Estimated by a model fitted to DFT

crystal	symmetry	case	method	result
CuAu-I ordered InGaAs2	P-4m2	complex of a magnesium-on-indium substitution and a sodium-on-gallium substitution, ordered alloy structure	surrogate HSE06	binding energy (positive = bound) for (Mg_In-Na_Ga) (q = -1) from Mg_In (q = -1) + Na_Ga (q = 0) 0.16 eV
zinc-blende CdTe	F-43m	complex of a nitrogen-on-tellurium substitution and a rhenium-on-cadmium substitution	ML-HSE06	binding energy (positive = bound) for neutral pair from neutral constituents 1.68 eV
wurtzite GaN	P63mc	complex of a tin-on-gallium substitution and a lithium interstitial defect	estimated HSE06	binding energy (positive = bound) for (Sn_Ga-Li_i) (q = 0) from Sn_Ga (q = +1) + Li_i (q = +1) + 2 e⁻ -0.13 eV
wurtzite AlN	-	complex of a beryllium-on-aluminum substitution and an indium-on-aluminum substitution	estimated HSE06	binding energy (positive = bound) for (Be_Al-In_Al) (q = -1) from Be_Al (q = -1) + In_Al (q = 0) 0.08 eV
alpha-quartz GeO2	-	complex of an oxygen-site vacancy and a chlorine interstitial defect	ML-estimated HSE06	binding energy (positive = bound) for (V_O-Cl_i) (q = -1) from V_O (q = 0) + Cl_i (q = -1) 0.81 eV
alpha-Al2O3	R-3c	Ca on Al's site next to interstitial Na	surrogate HSE06	binding energy (positive = bound) for (Ca_Al-Na_i) (q = 0) from Ca_Al (q = -1) + Na_i (q = +1) 0.61 eV
HfZrO4	Pc	Ti on Hf's site next to interstitial N, an ordered alloy	ML-HSE06	binding energy (positive = bound) for Fermi level at the host's own trapped hole's level 0.16 eV
2H-WSe2	P63/mmc	As on W's site next to a vacancy of W	surrogate HSE06	binding energy (positive = bound) for neutral pair from neutral constituents 0.56 eV